Machine-learning estimates, not calculations

P4/mmm TaRu(110) on Pm-3m RuAl(111) by estimated r2SCAN+rVV10 -> W_sep 5.2 J m⁻²
ZrGe(001)/AlP(110) junction by estimated r2SCAN+rVV10 (remark: this method failed a lab check: work of separation) -> W_sep 1.4 J m⁻²
Cr3C2(100)/MoN(10-10) junction by estimated r2SCAN+rVV10 -> W_sep 4.6 J m⁻²
Y2S3(10-1)/KNO3(11-20) junction by estimated r2SCAN+rVV10 -> W_sep 0.6 J m⁻²
Cr5B3(001)/GaAs(100) junction by estimated r2SCAN+rVV10 (remark: this method failed a lab check: work of separation) -> W_sep 3.7 J m⁻²
CuGaO2(01-12)/KDyS2(10-14) junction by estimated r2SCAN+rVV10 -> W_sep 0.7 J m⁻²
CoGe2(110)/AgGaS2(101) junction by estimated r2SCAN+rVV10 (remark: this method failed a lab check: work of separation) -> W_sep 1.6 J m⁻²
BaNbO3(110)/ZrOS(110) junction by estimated r2SCAN+rVV10 (remark: this method failed a lab check: work of separation) -> W_sep 1.8 J m⁻²